About these data: all values are estimated by a machine-learned model of the named method and are neither calculated nor measured. Some random noise has been added.

Question: For the Be-on-Si substitution at the buried interface of W (bcc)-covered Si(111) (remark: an idealized interface), what is the dopant segregation energy (best interface site relative to the semiconductor interior, negative if the interface is preferred) in ML-predicted r2SCAN? Answer: -1.0 eV.
With ML-predicted r2SCAN, the dopant segregation energy (positive if the dopant prefers the semiconductor interior to every interface site) for Si occupying one Ge site at the buried interface of WNi4-covered Ge(111) (remark: an idealized interface) is -0.5 eV.
The table lists the ML-predicted r2SCAN minimum segregation energy (interface minus semiconductor interior, at the most favourable site) for the B interstitial at the junction of Mo2C (ζ-Fe2N type) and SiGe(001) (remark: an idealized interface) as -3.30 eV.
The interfacial segregation energy (energy at the preferred interface site, taking the semiconductor interior as zero) obtained with ML-predicted r2SCAN for interstitial Hf at the buried interface of NiSi2-covered Si(110) (remark: an idealized interface) is -2.3 eV.
As for the C interstitial at the interface of HfIr3 on Si(111) (remark: an idealized interface), the segregation energy (dopant energy at the best interface site minus that inside the semiconductor) with ML-predicted r2SCAN comes out at -2.2 eV.
The ML-predicted r2SCAN data give the interfacial segregation energy (energy at the preferred interface site, taking the semiconductor interior as zero) for a single As atom replacing Si sitting between the GdSi2 film and the Si(001) surface (remark: an idealized interface) as -1.4 eV.
In ML-predicted r2SCAN, the segregation energy (minimum dopant energy over interface sites minus its energy within the semiconductor) associated with the C_Si substitutional defect at an interface site in the AuZn/Si(110) stack (remark: an idealized interface) is -0.8 eV.
Note on interstitial Zn at the interface between Ti and Si(001) (remark: an idealized interface): interface segregation energy (lowest-energy interface site minus semiconductor bulk site) with ML-predicted r2SCAN is -2.4 eV.
